Estimates, from a fitted model

For each compound: ML-estimated bandgap [eV]; ML-estimated static dielectric constant
Ag₂Se₄SiZn: 2.36 9.1
NiO₂Pt: 1.43 10.8
Cd₂GdInTe₅: 1.23 15.6
Li2Ir0.99Os0.01O3: 0.33 18.8
K₃Bi₀.₉Sb₁.₁Cl₉: 2.73 13.4
InKSe₄Si: 2.65 9.1
Mn₀.₉₃Co₀.₀₇Ta₂O₅.₈₅N₀.₁: 2.85 26.4
Br₉IrNi₃: 1.89 5.7
Ag₂GeS₄Zn: 2.54 8.5
Li₂O₆SiTe: 5.12 10.2
InCuSe₀.₁S₁.₉: 1.44 11.1
In₀.₇Al₀.₃OBr: 3.53 8.4
HfO₄Tl₄: 2.14 20.4
AgSn₀.₈₉Se₂Bi₀.₁₁: 0.67 37.3
CuCo₀.₂Sn₁.₈S₄: 0.94 16.2
TmV2SbO8: 1.66 16.9
Ba₀.₈Sr₀.₂Ga₂GeSe₆: 2.36 12.7
Ge₀.₁Pb₂Se₃Sn₀.₉: 0.12 303
Gd₂Se₅Si: 1.87 16.9
BiLiSe₂: 0.21 85
AsCl₂.₂₅F₀.₇₅: 4.71 7.1
DyFe₃B₃.₆Y₀.₄O₁₂: 2.52 15.1
Cs₂Te₀.₇₅Sn₀.₂₅Cl₆: 2.89 6.7
Na2Nb4S4O19: 3.46 18.5
ZnSiH2O4: 6.08 5.6
P₀.₅₃₆As₀.₁₃₄O₂: 5.37 5.2
Ba₄ClSb₃Se₈: 1.48 23.5
CsI₀.₉₅F₀.₀₅: 6.00 6.4
Sn0.1Ge0.9H2: 3.66 8.7
GeHfS₃: 1.68 18.6
Ga₃NdS₆: 2.67 13.9
HI₃O₉Sr: 3.99 9.8